Throughout this document, values are a machine-learned model's estimates of what the named functional would produce, not calculations or measurements. Some random noise has been added.

The value we adopt for the ML-predicted r2SCAN+rVV10 relaxed separation work (lower of the values for leaving the impurity on the film or on the substrate) of Cr(110) bonded to rock salt-type TaN(110) with an amount of B equivalent to 0.50 ML in between (remark: this method has passed no lab check, and failed one on pairs that react) is 4.0 J/m².
For a system consisting of the nearest-neighbour configuration of the Pd_i defect and a single P atom replacing Si in SiGe (F-43m), the ML-predicted HSE06 binding energy (separated minus paired, all defects neutral) is about 0.8 eV.
The short answer is that the ML-predicted r2SCAN relaxed work of separation for Ta(110) in contact with MoSi-ended Mo3Si(001) (A15 structure) across an interface containing C at 1/3 monolayer coverage (remark: not checked against measurements) is about 3.8 J/m2.
Modelling a single Zn interstitial bound to a cluster of four As substituted next to a vacancy in Ge (remark: all defects neutral) with ML-predicted HSE06, one finds that the binding energy of the added interstitial is 3.3 eV.
The ML-predicted HSE06 result for the pair stabilization energy (energy saved by combining two neutral defects into a neutral complex) of the first-neighbour pair formed by the Sr-on-Si substitution and a single Ga atom replacing Ge in SiGe is 1.0 eV.
If ML-predicted HSE06 is used for an interstitial Co atom bound to the dopant-decorated vacancy Se4V in germanium (remark: all defects neutral), the resulting interstitial trapping energy is about 1.2 eV.
The ML-predicted HSE06 number for the binding energy (neutral pair relative to its separate neutral parts, positive if bound) of Hf on a host lattice site paired with an extra Ti atom between lattice sites at nearest-neighbour distance in C is 3.6 eV.
At the ML-predicted r2SCAN+rVV10 level, the relaxed separation work (lower of the values for leaving the impurity on the film or on the substrate) for Sn(100) in contact with Si3N4(0001) (β-silicon nitride structure) across an interface containing S impurities at 3.3e14 cm⁻² (remark: this method failed its lab check) is about 0.73 J/m2.
The entry for Ge on the Si sublattice as a nearest neighbour of one Na atom in an interstitial position in silicon records the ML-predicted HSE06 binding energy (drop in energy from two distant neutral defects to one neutral pair) as 0.1 eV.
